Approximate values from a learned model for possibly hypothetical materials (not first-principles results):

[ML-HSE06 + spin-orbit coupling] junction between GaSb0.875As0.125 and In0.5Al0.5As0.0625P0.9375, (001) orientation, at the in-plane lattice constant of GaAs (remark: this method failed a lab check): VBM of GaAs0.125Sb0.875 relative to In0.5Al0.5As0.0625P0.9375 = 1.7 eV
[ML-HSE06 + spin-orbit coupling] junction between Cd0.75Zn0.25Se and Zn0.3125Cd0.25Mg0.4375Se, (001) orientation, at the in-plane lattice constant of InP (remark: this method failed a lab check): VBM of Zn0.25Cd0.75Se relative to Zn0.3125Cd0.25Mg0.4375Se = 0.4 eV
[ML-HSE06 + spin-orbit coupling] junction between Ga0.8125Al0.1875As and Al0.1875Ga0.8125As0.625P0.375, (001) orientation, at the in-plane lattice constant of In0.375Ga0.625As (remark: this method failed a lab check): VBM of Al0.1875Ga0.8125As relative to Al0.1875Ga0.8125As0.625P0.375 = 0.1 eV
[ML-HSE06 + spin-orbit coupling] junction between In0.125Al0.375Ga0.5N and ZnO, (0001) orientation, at the in-plane lattice constant of ZnS (remark: this method failed a lab check): VBM of In0.125Al0.375Ga0.5N relative to ZnO = -0.2 eV
[ML-HSE06 + spin-orbit coupling] ZnS0.4375Se0.5625/Zn0.375Mg0.625Se0.375Te0.625 on InP(001) (remark: this method failed a lab check): VBM of ZnS0.4375Se0.5625 relative to Zn0.375Mg0.625Se0.375Te0.625 = -0.4 eV
[ML-HSE06 + spin-orbit coupling] junction between Cd0.875Zn0.125Se and Ga0.5625In0.4375As, (110) orientation, at the in-plane lattice constant of InP (remark: this method failed a lab check): VBM of Zn0.125Cd0.875Se relative to In0.4375Ga0.5625As = -0.7 eV
[ML-HSE06 + spin-orbit coupling] CdS/In0.75Al0.25As0.0625P0.9375 on InP(001) (remark: this method failed a lab check): VBM of CdS relative to In0.75Al0.25As0.0625P0.9375 = -0.9 eV
[ML-HSE06 + spin-orbit coupling] junction between In0.125Al0.875As0.25P0.75 and Ga0.5625Al0.4375Sb, (001) orientation, at the in-plane lattice constant of InAs (remark: this method failed a lab check): VBM of In0.125Al0.875As0.25P0.75 relative to Al0.4375Ga0.5625Sb = -0.8 eV
[ML-HSE06 + spin-orbit coupling] junction between AlP0.0625As0.9375 and In0.125Al0.875As0.125P0.875, (001) orientation, at the in-plane lattice constant of GaAs (remark: this method failed a lab check): VBM of AlAs0.9375P0.0625 relative to In0.125Al0.875As0.125P0.875 = 0.2 eV
[ML-HSE06 + spin-orbit coupling] junction between Ga0.9375In0.0625Sb and In0.5625Al0.0625Ga0.375As, (001) orientation, at the in-plane lattice constant of InAs0.5625P0.4375 (remark: this method failed a lab check): VBM of In0.0625Ga0.9375Sb relative to In0.5625Al0.0625Ga0.375As = 0.7 eV
[ML-HSE06 + spin-orbit coupling] junction between Mg0.125Zn0.875Se and MgS, (110) orientation, at the in-plane lattice constant of Ge (remark: this method failed a lab check): VBM of Zn0.875Mg0.125Se relative to MgS = 1.5 eV
[ML-HSE06 + spin-orbit coupling] junction between AlSb and GaSb0.9375As0.0625, (110) orientation, at the in-plane lattice constant of InAs0.9375Sb0.0625 (remark: this method failed a lab check): VBM of AlSb relative to GaAs0.0625Sb0.9375 = -0.4 eV